Properties predicted by machine learning for known or invented materials.

With ML-r2SCAN+rVV10 with HSE06 band edges, we obtain for F-43m AlAs(100)/R3m CsGeI3(11-20), coincidence cell 2 an Ev(AlAs) - Ev(CsGeI3) of -0.58 eV.
With ML-r2SCAN+rVV10 with HSE06 band edges, we obtain for F-43m ZnS(110)/Pm-3m BaSnO3(110), coincidence cell 2 an Ev(ZnS) - Ev(BaSnO3) of 1.90 eV.
Calculations on P21/c BaO2H2(001) on F-43m AlP(110) with ML-r2SCAN+rVV10 with HSE06 band edges yield an Ev(BaO2H2) - Ev(AlP) of -2.15 eV.
Calculations on Ia-3 Mg3P2(110)/R-3m Ca2PI(10-11) with ML-r2SCAN+rVV10 with HSE06 band edges yield an Ev(Mg3P2) - Ev(Ca2PI) of -0.28 eV.
Calculations on F-43m GaP(110)/F-43m ZnTe(110) with ML-r2SCAN+rVV10 with HSE06 band edges yield an Ev(GaP) - Ev(ZnTe) of -0.11 eV.
Calculations on P312 SrGeTeO6(0001) on P63mc PbI2(0001) [4H polytype] with ML-r2SCAN+rVV10 with HSE06 band edges yield an Ev(SrGeTeO6) - Ev(PbI2) of 0.45 eV.
Calculations on Fd-3m ZnRh2O4(100)/P4_2/mnm MgF2(110) with ML-r2SCAN+rVV10 with HSE06 band edges yield an Ev(ZnRh2O4) - Ev(MgF2) of 4.35 eV.
Calculations on I4/mmm Ca4P2O(110) on C2/m In2Ge2O7(010) with ML-r2SCAN+rVV10 with HSE06 band edges yield an Ev(Ca4P2O) - Ev(In2Ge2O7) of 3.46 eV.
With ML-r2SCAN+rVV10 with HSE06 band edges, we obtain for P6_3/m Si3N4(10-10)/Pnma GeS(100) an Ev(Si3N4) - Ev(GeS) of -1.50 eV.
Calculations on P6_3/mmc GaS(0001)/R-3c NaNO3(10-11) with ML-r2SCAN+rVV10 with HSE06 band edges yield an Ev(GaS) - Ev(NaNO3) of 1.79 eV.
Calculations on Cmce BaB2Se6(001)/P-4m2 InGaAs2(001) [zincblende (100)] with ML-r2SCAN+rVV10 with HSE06 band edges yield an Ev(BaB2Se6) - Ev(InGaAs2) of -1.61 eV.
Calculations on Fm-3m CaO(100)/Fd-3m C(100), coincidence cell 3 with ML-r2SCAN+rVV10 with HSE06 band edges yield an Ev(CaO) - Ev(C) of -0.04 eV.
Calculations on P6_3/mmc GaS(0001)/F-43m GaAs(110), coincidence cell 2 with ML-r2SCAN+rVV10 with HSE06 band edges yield an Ev(GaS) - Ev(GaAs) of -0.91 eV.
Calculations on F-43m ZnS(110) on P63/mmc WSe2(0001) with ML-r2SCAN+rVV10 with HSE06 band edges yield an Ev(ZnS) - Ev(WSe2) of -1.64 eV.
With ML-r2SCAN+rVV10 with HSE06 band edges, we obtain for F-43m BeSe(100)/I4_1/a BaMoO4(112) an Ev(BeSe) - Ev(BaMoO4) of 3.67 eV.
Calculations on R-3m MgCN2(01-12) on Fd-3m MgAl2O4(100) with ML-r2SCAN+rVV10 with HSE06 band edges yield an Ev(MgCN2) - Ev(MgAl2O4) of 1.91 eV.
Calculations on R-3m RbErO2(0001) on P3121 Te(10-10) with ML-r2SCAN+rVV10 with HSE06 band edges (remark: 4f levels left out) yield an Ev(RbErO2) - Ev(Te) of -0.40 eV.
Calculations on Fm-3m BaF2(111) on P-3m1 Er2O2Se(0001) with ML-r2SCAN+rVV10 with HSE06 band edges (remark: 4f levels left out) yield an Ev(BaF2) - Ev(Er2O2Se) of -5.32 eV.
Calculations on P-3c1 Mg4Ta2O9(0001)/Pnma AlO2H(100) with ML-r2SCAN+rVV10 with HSE06 band edges yield an Ev(Mg4Ta2O9) - Ev(AlO2H) of 1.24 eV.
Calculations on F-43m BAs(111)B/Fd-3m La2Hf2O7(110) with ML-r2SCAN+rVV10 with HSE06 band edges yield an Ev(BAs) - Ev(La2Hf2O7) of 3.63 eV.
With ML-r2SCAN+rVV10 with HSE06 band edges, we obtain for Fd-3m Ag2MoO4(111) on P41212 SiO2(001), fit 4 an Ev(Ag2MoO4) - Ev(SiO2) of 2.29 eV.
With ML-r2SCAN+rVV10 with HSE06 band edges, we obtain for P-3m1 SrZn2P2(0001)/R-3m NaInS2(10-11) an Ev(SrZn2P2) - Ev(NaInS2) of 1.88 eV.
With ML-r2SCAN+rVV10 with HSE06 band edges, we obtain for R-3c InF3(01-12)/C2/m In2Ge2O7(110), coincidence cell 2 an Ev(InF3) - Ev(In2Ge2O7) of -1.99 eV.
With ML-r2SCAN+rVV10 with HSE06 band edges, we obtain for Fm-3m ZrO2(110)/F-43m BeSe(111)A, coincidence cell 2 an Ev(ZrO2) - Ev(BeSe) of -2.76 eV.
Calculations on Cc Cu2SnS3(010) on Fm-3m AgCl(100) with ML-r2SCAN+rVV10 with HSE06 band edges yield an Ev(Cu2SnS3) - Ev(AgCl) of 1.05 eV.
Calculations on Fm-3m Li2Te(111)/P4/nmm SnO(001) with ML-r2SCAN+rVV10 with HSE06 band edges yield an Ev(Li2Te) - Ev(SnO) of -0.36 eV.
With ML-r2SCAN+rVV10 with HSE06 band edges, we obtain for Fm-3m SrO(100)/F-43m BeS(110) an Ev(SrO) - Ev(BeS) of 1.74 eV.
With ML-r2SCAN+rVV10 with HSE06 band edges, we obtain for I4/mmm Rb2HgO2(001) on I4/mmm BaO2(001) an Ev(Rb2HgO2) - Ev(BaO2) of 0.79 eV.
With ML-r2SCAN+rVV10 with HSE06 band edges, we obtain for P42/mnm GeO2(100) on P63/mmc MoS2(0001) an Ev(GeO2) - Ev(MoS2) of -3.54 eV.
With ML-r2SCAN+rVV10 with HSE06 band edges, we obtain for C2/m HgCdO2(11-1)/I-42d CuGaSe2(101) an Ev(HgCdO2) - Ev(CuGaSe2) of -1.25 eV.
With ML-r2SCAN+rVV10 with HSE06 band edges, we obtain for Cmce Ba2PdF6(100)/R-3 CaSnO3(01-12) an Ev(Ba2PdF6) - Ev(CaSnO3) of -0.02 eV.
With ML-r2SCAN+rVV10 with HSE06 band edges, we obtain for F-43m InP(110)/P4_2/mnm CoF2(100) an Ev(InP) - Ev(CoF2) of 1.83 eV.